Estimated by a model fitted to DFT

We ran estimated r2SCAN+rVV10 on CoGe<sub>2</sub> (201)/MoN (10-11) and found that its separation work is 2.94 J/m².
When Pnma Ba3GeO(010) on Fm-3m RbI(100) is calculated with estimated r2SCAN+rVV10, the separation work is 0.46 J/m².
When Fm-3m Pt(111) on I-42d CuGaS2(103) is calculated with estimated r2SCAN+rVV10 (remark: this method failed a lab check: work of separation), the separation work is 2.03 J/m².
When P63/mmc V2AlC(10-10) on I41/amd Sn(101) is calculated with estimated r2SCAN+rVV10, the separation work is 1.76 J/m².
We ran estimated r2SCAN+rVV10 on LaSn<sub>3</sub> (100)/Ag<sub>2</sub>SiS<sub>3</sub> (001) (remark: this method failed a lab check: work of separation) and found that its separation work is 1.18 J/m².
When Ti<sub>2</sub>O<sub>3</sub> (01-12)/ferroelectric orthorhombic HfO<sub>2</sub> (210) is calculated with estimated r2SCAN+rVV10 (remark: this method failed a lab check: work of separation), the separation work is 2.28 J/m².
When Bi<sub>2</sub>Te<sub>2</sub>Se (0001)/BaMg<sub>2</sub>P<sub>2</sub> (0001) is calculated with estimated r2SCAN+rVV10, the separation work is 0.55 J/m².
When WSi<sub>2</sub> (110)/GaAs (111)B is calculated with estimated r2SCAN+rVV10 (remark: this method failed a lab check: work of separation), the separation work is 1.74 J/m².
We ran estimated r2SCAN+rVV10 on Zr (0001)/BeO (11-20) (remark: this method failed a lab check: work of separation) and found that its separation work is 1.21 J/m².
When TaN (11-20) (P-62m)/Mg<sub>3</sub>Sb<sub>2</sub> (01-11) is calculated with estimated r2SCAN+rVV10 (remark: this method failed a lab check: work of separation), the separation work is 1.09 J/m².
When Al (001) bonded to W-terminated W<sub>2</sub>B (001) (CuAl2 type) is calculated with estimated r2SCAN+rVV10 (remark: this method has passed no lab check, and failed one on pairs that react), the ideal work of separation (W<sub>sep</sub>) is 4.45 J/m².
We ran estimated r2SCAN+rVV10 on PtSb (10-10)/PrMg<sub>2</sub> (111) and found that its separation work is 2.4 J/m².
When LaSe (100)/Pt<sub>2</sub>B (10-10) is calculated with estimated r2SCAN+rVV10, the separation work is 2.55 J/m².
When P63/mmc Ta2AlC(0001) on Pm-3m VTc(111) is calculated with estimated r2SCAN+rVV10, the separation work is 5.03 J/m².
We ran estimated r2SCAN+rVV10 on CoGa (110)/TeO<sub>2</sub> (110) (remark: this method failed a lab check: work of separation) and found that its separation work is 0.76 J/m².
When SnO<sub>2</sub> (100)/Cu<sub>3</sub>VSe<sub>4</sub> (110) is calculated with estimated r2SCAN+rVV10, the separation work is 0.81 J/m².